crystal & symmetry & system & functional & heat of solution from its element [eV] \\
\hline
Al & P63/mmc & dilute Ga solute & ML-DFT (r2SCAN) & 0.36 \\
bcc Co & - & isolated Pt solute atom & ML-DFT (r2SCAN) & -0.01 \\
Pd & - & isolated S solute atom & ML-DFT (r2SCAN) & 0.29 \\
Ag & - & isolated Si solute atom & ML-DFT (r2SCAN) & 0.88 \\
Rh & - & isolated Ge solute atom & ML-DFT (r2SCAN) & -0.80 \\
Y & #194 & isolated Al solute atom & ML-DFT (r2SCAN) & -0.71 \\